# Output of a DFT surrogate for possibly hypothetical materials (not first-principles results)

Compound; Symmetry; Case; Theory; Remark; Result
AcYO2Te; I4mm; -; ML-DD-r2SCANH with spin-orbit coupling; -; predicted band gap 2.89 eV
ML PdSe₂/TaC (100); -; -; ML-r2SCAN+rVV10 with HSE06 band edges; this method failed a lab check; electron barrier 0.77 eV
CsErCdS₃; Cmcm, no. 63; -; ML-r²SCAN; -; formation energy -1.70 eV per atom
MgCdS2; Pna21; (011) surface; ML-r2SCAN+rVV10; -; surface energy 0.65 J/m²
R3̄m RbLaS₂ (0001)/I4̄3m Rb₃NbO₄ (100); -; -; ML-r2SCAN+rVV10 with HSE06 band edges; -; valence offset (film less substrate) 1.50 eV
SbTaO₅; P2₁2₁2₁, no. 19; -; ML-r²SCAN; -; mean linear thermal expansion at 300 K 3.3 ppm/K
GaAs₀.₄₃₇₅Sb₀.₅₆₂₅/In₀.₃₁₂₅Al₀.₂₅Ga₀.₄₃₇₅As heterojunction, strained to InP (001); -; -; ML-HSE06+SOC; this method failed a lab check; hole barrier from the first layer into the second 0.51 eV
Sr8InCuAgP9; C2; temperature: 300; ML-r2SCAN+rVV10; -; mean lattice thermal conductivity with one isotope of each element at 300 K by the Boltzmann equation in r2SCAN 1.59 W/(m K)
Ga₄GeAs₂Te; I4̄2m, no. 121; arsenic-site carbon; ML-r2SCAN+rVV10 with HSE06 band edges; further charges may be stable; transition level above valence band (0/-1) 0.01 eV
ML WSi₂N₄/Td-WTe₂; -; -; ML-r2SCAN+rVV10; -; unrelaxed work of separation 0.27 J/m²
NaReSiO₆; P312, no. 149; -; ML-r2SCAN and HSE06; -; static dielectric constant 11.9
LiTi3Mn3CdIr3Rh3; P1; -; ML-r²SCAN; -; plasma frequency 2.25 eV